Surrogate-model predictions

* ZrW$_{2}$(111) covered by CrO$_{2}$(100): ML-predicted r2SCAN+rVV10 ideal work of separation (W$_{sep}$) 3.78 J/m²
* CaP(10$\bar{1}$0) covered by Sr$_{2}$Nb$_{2}$O$_{7}$(010): ML-predicted r2SCAN+rVV10 ideal work of separation (W$_{sep}$) 1.14 J/m²
* P63/mmc Ti2AlN(0001) on Pm-3m TlCl(100): ML-predicted r2SCAN+rVV10 (remark: this method failed a lab check: work of separation) ideal work of separation (W$_{sep}$) 1 J/m²
* R-3c LaAlO3(11-20) on I4/mmm Ba4Sb2O(001): ML-predicted r2SCAN+rVV10 ideal work of separation (W$_{sep}$) 0.9 J/m²
* P63/mmc Pr(0001) on Imma Ca3GeO(121): ML-predicted r2SCAN+rVV10 (remark: this method failed a lab check: work of separation) ideal work of separation (W$_{sep}$) 1.05 J/m²
* As$_{2}$S$_{3}$(010) covered by ZrH$_{2}$(101): ML-predicted r2SCAN+rVV10 (remark: this method failed a lab check: work of separation) ideal work of separation (W$_{sep}$) 1.07 J/m²
* TlF$_{3}$(010) covered by CuRhO$_{2}$(01$\bar{1}$2): ML-predicted r2SCAN+rVV10 ideal work of separation (W$_{sep}$) 1.5 J/m²
* Ru(10$\bar{1}$0) covered by PtGe$_{2}$(110): ML-predicted r2SCAN+rVV10 ideal work of separation (W$_{sep}$) 3.36 J/m²
* Nd$_{2}$O$_{2}$Se(0001) covered by PtAl(111): ML-predicted r2SCAN+rVV10 (remark: this method failed a lab check: work of separation) ideal work of separation (W$_{sep}$) 1.77 J/m²
* CdBr$_{2}$(0001) [4H polytype] covered by Ir$_{4}$Si$_{5}$(001): ML-predicted r2SCAN+rVV10 (remark: this method failed a lab check: work of separation) ideal work of separation (W$_{sep}$) 0.25 J/m²
* Fm-3m YSb(100) on Pbam Y4C5(010): ML-predicted r2SCAN+rVV10 ideal work of separation (W$_{sep}$) 1.52 J/m²
* F-43m TaRuSb(110) on Fm-3m MnS(100): ML-predicted r2SCAN+rVV10 ideal work of separation (W$_{sep}$) 1.65 J/m²
* ZnTe(111)B covered by Zr$_{5}$Al$_{3}$C(0001): ML-predicted r2SCAN+rVV10 (remark: this method failed a lab check: work of separation) ideal work of separation (W$_{sep}$) 1.57 J/m²
* Ba$_{2}$NF(01$\bar{1}$2) covered by TbZn(100): ML-predicted r2SCAN+rVV10 (remark: this method failed a lab check: work of separation) ideal work of separation (W$_{sep}$) 1.16 J/m²
* cubic GaN(110) covered by MgGeP$_{2}$(110): ML-predicted r2SCAN+rVV10 ideal work of separation (W$_{sep}$) 1.42 J/m²
* CaWO$_{4}$(001) covered by ScB$_{2}$(0001): ML-predicted r2SCAN+rVV10 (remark: this method failed a lab check: work of separation) ideal work of separation (W$_{sep}$) 1.97 J/m²
* Ru$_{2}$Si(001) covered by PdTe$_{2}$(0001): ML-predicted r2SCAN+rVV10 ideal work of separation (W$_{sep}$) 2.05 J/m²
* Nb(111) covered by ZrW$_{2}$(111): ML-predicted r2SCAN+rVV10 ideal work of separation (W$_{sep}$) 5.55 J/m²
* LiPb(11$\bar{2}$0) covered by Co$_{2}$MnSi(111): ML-predicted r2SCAN+rVV10 ideal work of separation (W$_{sep}$) 2.32 J/m²
* GeSe(100) covered by Zr$_{5}$Te$_{4}$(110): ML-predicted r2SCAN+rVV10 (remark: this method failed a lab check: work of separation) ideal work of separation (W$_{sep}$) 0.57 J/m²
* Fd-3m LaMg2(111) on Pm-3m LaPb3(111): ML-predicted r2SCAN+rVV10 ideal work of separation (W$_{sep}$) 1.66 J/m²
* CaTiO$_{3}$(100) covered by Ti$_{5}$Al$_{2}$C$_{3}$(0001): ML-predicted r2SCAN+rVV10 (remark: this method failed a lab check: work of separation) ideal work of separation (W$_{sep}$) 2.94 J/m²
* orthorhombic BaTiO$_{3}$(010) covered by CdSnP$_{2}$(100): ML-predicted r2SCAN+rVV10 ideal work of separation (W$_{sep}$) 0.64 J/m²
* F-43m CuI(111)A on Pnma SrCaSi(001): ML-predicted r2SCAN+rVV10 ideal work of separation (W$_{sep}$) 0.74 J/m²
* HgCdO$_{2}$(010) covered by Cu(110): ML-predicted r2SCAN+rVV10 (remark: this method failed a lab check: work of separation) ideal work of separation (W$_{sep}$) 1.47 J/m²
* LiO(0001) covered by ZrS$_{2}$(0001): ML-predicted r2SCAN+rVV10 ideal work of separation (W$_{sep}$) 0.59 J/m²
* Pnma LaYO3(100) on P21/c XeF4(10-2): ML-predicted r2SCAN+rVV10 ideal work of separation (W$_{sep}$) 2.04 J/m²
* Hf$_{5}$Te$_{4}$(110) covered by Ru(0001): ML-predicted r2SCAN+rVV10 ideal work of separation (W$_{sep}$) 2.48 J/m²
* Sb(0001) on top of pseudobrookite-structured Ta$_{3}$N$_{5}$(110): ML-predicted r2SCAN+rVV10 (remark: this method failed its lab check) separation work 0.48 J/m²
* Cu$_{3}$Au(111) on top of Al$_{2}$O$_{3}$(100) (β-gallia type): ML-predicted r2SCAN+rVV10 (remark: this method failed a lab check: a work of adhesion's change between two substrates) separation work 0.61 J/m²
* Pnma TlAgTe(001) on R-3 MnTiO3(0001): ML-predicted r2SCAN+rVV10 ideal work of separation (W$_{sep}$) 0.85 J/m²
* P-3m1 Ta2C(10-10) on P41212 TeO2(100): ML-predicted r2SCAN+rVV10 (remark: this method failed a lab check: work of separation) ideal work of separation (W$_{sep}$) 4.42 J/m²